README: all listed values are machine-learned estimates of what the stated method would give and should not be cited as calculations or measurements. Some random noise has been added.

The minimum segregation energy (interface minus semiconductor interior, at the most favourable site) that surrogate r2SCAN assigns to the bismuth-on-Si substitution in the interfacial region of osmium (hcp)/silicon(111) (remark: an idealized interface) is -0.70 eV.
With exchange and correlation described by surrogate r2SCAN, the segregation energy per dopant atom for the sodium interstitial at the interface between a-Ta0.6Si0.4O2.3 and silicon(001) (remark: an idealized interface; a learned potential made the glass) is -3.1 eV.
This section concerns an interstitial aluminum atom located at the silicon(111)/pentatungsten trisilicide (W5Si3 type) boundary (remark: an idealized interface), whose bulk-to-interface segregation energy in surrogate r2SCAN is -2.2 eV.
In the surrogate r2SCAN description of the C_Ge substitutional defect where platinum meets germanium(111) (remark: an idealized interface), the solute segregation energy (energy with the dopant at its preferred interface site less that with it in the semiconductor) is -0.73 eV.
Density functional theory with surrogate r2SCAN puts the energy of segregation (dopant at the optimal interface site minus dopant in the semiconductor) for one sulfur atom in place of a host Si atom at the interface that silicon(110) forms with Zr3Au (remark: an idealized interface) at -2.6 eV.
Turning to magnesium on the Si sublattice sitting between the calcium digermanide film and the silicon(111) surface (remark: an idealized interface), the surrogate r2SCAN minimum segregation energy (interface minus semiconductor interior, at the most favourable site) amounts to about -0.9 eV.
